FeMo23C48 in C222 by ML-r2SCAN meta-GGA → ΔH_f 0.06 eV per atom
Mg4AlCr6GaS16 in P-1, 300 K by ML-r2SCAN meta-GGA → κ_L (isotopically pure) 9.9 W m⁻¹ K⁻¹
amorphous Ga0.8In0.2O1.5 on GaN by ML-r2SCAN with hybrid band edges (remark: a learned potential made the glass; this method failed a lab check) → electron tunneling barrier -0.46 eV
Ag2HgAsP in Cmc2_1, (1 3 0) slab by an ML model of the study of adsorption in HSE06+D4 (starting from r2SCAN's structures) → E_ads of CO (HSE06+D4) -0.44 eV
TlVO2F2 in Cmcm, (1 1 1) slab, from the bulk band edges by ML-HSE06 hybrid DFT → ionization potential 7.95 eV
S44Se34As22 glass by ML-r2SCAN+D3 (remark: a learned potential made the glass) → energy of formation (E_form) 0.03 eV per atom
Ag2ScGaS4 in I-4 by ML-r2SCAN meta-GGA → bulk modulus 62 GPa
Ti2SiSe2 in P-3m1, (0001) surface by ML-r2SCAN meta-GGA → work function Φ 5.53 eV
amorphous Zn70In25Sn5 oxide by ML-r2SCAN+rVV10 (remark: a learned potential made the glass) → elastic modulus (E) 99 GPa
ordered Al1.5In0.5O3 in R-3, (21-34) slab, from the bulk band edges by ML-HSE06 hybrid DFT → ionization potential 7.52 eV
In2Si2O7(110) with a CuBS2(110) overlayer by ML-r2SCAN+rVV10 with HSE06 band edges → band offset VBM(CuBS2) − VBM(In2Si2O7) 2.94 eV
Hf2CIn in P6_3/mmc, (20-21) slab by ML-GGA-PBEsol → surface energy per unit area 2.08 J/m^2
CsAuSe5 in Ia-3 by ML-r2SCAN meta-GGA → hole effective mass m_p* 2.17 m_e
Na(110)/BaTiF6(11-20) junction by ML-r2SCAN+rVV10 (remark: this method failed a lab check) → work of separation (WoS) 0.64 J/m^2
Rb7MgB16P7N30 in F-43m, 300 K by ML-r2SCAN meta-GGA → κ_L (isotopically pure) 6.3 W m⁻¹ K⁻¹
a-SiO2/a-HfO2 interface with B–Mo oxide interlayer (cation ratio 75:25) by ML-r2SCAN meta-GGA (remark: a learned potential made the glass; this method failed a lab check; the HfO2 is largely crystalline) → threshold voltage shift -0.197 V